Estimates, from a fitted model

# ML-estimated band gap [electron-volts]; ML-estimated ion-clamped dielectric constant
Sm₄Ti₃O₁₂ (samarium titanium oxide) 3.7, 5.00
YScSiO₅ 6.1, 3.42
RbMn0.09Ge1.91O4 3.6, 2.91
KIn(GeSe3)2 2.2, 6.0
LiScTiS4 1.2, 8.0
FeH6BrO4 2.7, 3.06
Rb₃DyCl₆ (rubidium dysprosium chloride) (Fm3̄m, #225) 6.5, 2.43
SnC (tin carbide) 1.6, 8.9
O₀.₂Pt₀.₈C₄S₂I₂ 1.7, 4.86
Y₂SeO₂ (P3̄m1, #164) 3.7, 4.88
Cs₃MnTl₆Te₃F₂₅ 3.4, 2.56
K₂HgSi₂O₆ 3.9, 2.74
ZnIn₂SnP₄ (zinc indium tin phosphide) 1.5, 9.6
Gd0.2Y2.8GaS6 2.8, 5.9
Cs₀.₀₃Tl₀.₉₇Cl (cesium thallium chloride) 3.4, 4.68
H₁₈C₂₈S₂Br₂ 2.2, 3.40
RbAgZrS3 1.8, 6.4
Si₀.₀₆Ge₀.₉₄O₂ (P4₂/mnm, #136) 4.9, 3.93
La₀.₂Ce₀.₈N (lanthanum cerium nitride) 1.0, 10.2
AlGaZnSe₄ (aluminum gallium zinc selenide) 2.9, 6.1
ClGaN 3.5, 3.76
P21 Pd2B1.06Bi0.94S5 1.4, 8.9
Cu1.9Ag0.1ZnSnS4 1.5, 7.3
Zn₂.₈₈Cd₀.₁₂In₂S₆ (zinc cadmium indium sulfide) 2.8, 6.3
LiSb₂As₂RhS₁₀ 1.4, 8.4
Hg₀.₉₃Cd₀.₀₇Te (mercury cadmium telluride) 0.16, 13.4
CsHfWO₆ (cesium hafnium tungsten oxide) 3.6, 3.78
Ge0.97Sn0.03Te 0.64, 39.7
Ia-3 Cd2.1Mg0.9Sb2 0.43, 17.7
Li2.9K0.1Sb 1.5, 7.1
LuAl2O4 6.7, 3.37
Ba₂BeN₂ (barium beryllium nitride) 1.6, 5.6